Predictions of a model fitted to DFT (not simulated directly):

When Pd(111) on top of Cu₂CdSiSe₄(010) is calculated with ML-r2SCAN+rVV10 with HSE06 band edges (remark: this method failed a lab check), the electron barrier is 0.66 eV.
When BaCoSn₂(010) in Pbcn, #60 is calculated with ML-PBEsol, the surface energy is 0.67 J/m².
When glassy titanium scandium oxynitride (Sc/(Ti+Sc) = 0.46, N/(N+O) = 0.33) is calculated with ML-r2SCAN (remark: a learned potential made the glass), the formation energy is -2.41 eV/atom.
We ran ML-r2SCAN with HSE06 band edges on AlGaN₂(0001) contacted by La₃In (remark: this method failed a lab check) and found that its electron barrier is 0.89 eV.
We ran ML-r2SCAN on amorphous SiO₂/HfO₂ with a mixed-oxide dipole layer (75% Ca, 25% Eu) (remark: a learned potential made the glass; this method failed a lab check; the HfO2 is largely crystalline) and found that its threshold shift is -0.768 V.
We ran ML-r2SCAN+rVV10 with HSE06 band edges on Ir₂P(110) on top of Nb₂O₅(001) (remark: this method failed a lab check) and found that its electron barrier is 0.62 eV.
When the Ni(111)/ML ZrNCl contact is calculated with ML-r2SCAN+rVV10 with HSE06 band edges (remark: this method failed a lab check), the electron barrier is 0.17 eV.
We ran ML-HSE06 on a neutral vacant O site in Ag₂LuInO₄ in P3̄m1, #164 (O-rich regime) and found that its defect formation energy is 3.65 eV.
When Zr₃Pd₃Bi₄ in P312, #149 is calculated with ML-r2SCAN, the electronic permittivity by r2SCAN is 28.1.
When La₅Y₅InGaP₁₂ in I4mm, #107 is calculated with ML-HSE06, the estimated band gap is 0.00 eV.
When the LaScO₃–BaSnO₃ heterointerface, strained to La₀.₅Y₀.₅Al₀.₅Lu₀.₅O₃ (001) is calculated with an ML model of a dielectric-dependent hybrid + spin-orbit coupling (remark: this method failed a lab check), the hole barrier from the first layer into the second is 0.76 eV.
We ran ML-r2SCAN with HSE06 band edges on an Al substitutional on Mg in MgW₂N₄ in R3̄m, #166 (remark: further charges may be stable) and found that its transition level above valence band (+1/0) is 1.33 eV.
We ran ML-r2SCAN on a dilute Fe dopant in face-centered cubic Al and found that its heat of solution from its element is -0.44 eV.
We ran ML-r2SCAN on Ba₂Cu₄BiSb₃ in P4̄m2, #115 and found that its bulk modulus is 62 GPa.
We ran ML-r2SCAN on CaTiSn₂O₇ in P4̄2m, #111 and found that its hole mass is 2.76 m_e.
When double-layer FeTe is calculated with ML-r2SCAN+rVV10 (remark: this method failed a lab check), the work of separation is 0.324 J/m².